# Neural-network predictions for materials that may not exist (not first-principles results)

With ML-r2SCAN+rVV10 with HSE06 band edges, we obtain for Ibam V6Si5(010) on Pa-3 MgTe2(100) (remark: this method failed a lab check) an n-SBH of 0.94 eV. Calculations on the Ta₂AlC(0001)/ScAl₃N₄(010) [wurtzite (11-20)] interface with ML-r2SCAN+rVV10 with HSE06 band edges (remark: this method failed a lab check) yield an n-SBH of 1.82 eV. With ML-r2SCAN+rVV10 with HSE06 band edges, we obtain for the HoMg(110)/Sb₂S₃(101) interface, fit 2 (remark: this method failed a lab check; 4f levels left out) an n-SBH of 0.54 eV. Calculations on the In(110)/Li₂AgSb(110) interface with ML-r2SCAN+rVV10 with HSE06 band edges (remark: this method failed a lab check) yield an n-SBH of 0.93 eV. Calculations on P63/mmc Pr(0001) on I-42d CuGaTe2(103) with ML-r2SCAN+rVV10 with HSE06 band edges (remark: this method failed a lab check; 4f levels left out) yield an n-SBH of 0.57 eV. Calculations on the MoP(10-10)/Bi₂Te₃(0001) interface with ML-r2SCAN+rVV10 with HSE06 band edges (remark: this method failed a lab check) yield an n-SBH of -0.43 eV. Calculations on the Ru(0001)/BaMg₂Bi₂(0001) interface with ML-r2SCAN+rVV10 with HSE06 band edges (remark: this method failed a lab check) yield an n-SBH of 0.08 eV. With ML-r2SCAN+rVV10 with HSE06 band edges, we obtain for the NdHg(110)/KPrTe₂(10-14) interface (remark: this method failed a lab check; 4f levels left out) an n-SBH of 0.19 eV. Calculations on the Mo₃Si(100)/Ba₂BiSbO₆(11-20) interface with ML-r2SCAN+rVV10 with HSE06 band edges (remark: this method failed a lab check) yield an n-SBH of 0.83 eV. Calculations on the TaP(101)/ScTaO₄(010) interface with ML-r2SCAN+rVV10 with HSE06 band edges (remark: this method failed a lab check) yield an n-SBH of 1.44 eV. With ML-r2SCAN+rVV10 with HSE06 band edges, we obtain for the Ag(111)/NiO(100) interface (remark: this method failed a lab check) an n-SBH of 2.58 eV.